Formula & Symmetry & Theory & Result \\
\hline
AsGa3Rh2SiZr9 & Pmc21 & ML-r2SCAN, quasi-harmonic to first order & α_V/3 at 300 K (r2SCAN) 8.7 ppm/°C \\
intermetallic TiFe3Rh4 & P4/mmm & ML-r2SCAN, quasi-harmonic to first order & α_V/3 at 300 K (r2SCAN) 9.4 ppm/°C \\
hafnium oxide (Hf3O) & R32 & ML-r2SCAN meta-GGA & average linear thermal expansion coefficient at 300 K 6.7 ppm/°C \\
BeKN5Si3 & Cmc21 & ML-r2SCAN, quasi-harmonic to first order & α_V/3 at 300 K (r2SCAN) 4.7 ppm/°C \\
intermetallic Pd5Pb3 & C2/c & ML-r2SCAN meta-GGA & average linear thermal expansion coefficient at 300 K 17.1 ppm/°C \\
BSi2 & Fm-3m & ML-r2SCAN, quasi-harmonic to first order & α_V/3 at 300 K (r2SCAN) 5.0 ppm/°C \\
MgGa2S4 (magnesium thiogallate) & Fd-3m & ML-r2SCAN meta-GGA & average linear thermal expansion coefficient at 300 K 10.0 ppm/°C \\
Ti5S4 & P41212 & ML-r2SCAN, quasi-harmonic to first order & α_V/3 at 300 K (r2SCAN) 10.1 ppm/°C \\
C19H15NO5 & P-1 & ML-r2SCAN meta-GGA & average linear thermal expansion coefficient at 300 K 20.6 ppm/°C \\
KH (potassium hydride) & R-3m & ML-r2SCAN, quasi-harmonic to first order & α_V/3 at 300 K (r2SCAN) 31.5 ppm/°C \\
MnAl3Cu2 & P4/nmm & ML-r2SCAN, quasi-harmonic to first order & α_V/3 at 300 K (r2SCAN) 15.5 ppm/°C \\
tantalum iron boride (TaFeB) & Pnma & ML-r2SCAN, quasi-harmonic to first order & α_V/3 at 300 K (r2SCAN) 5.6 ppm/°C \\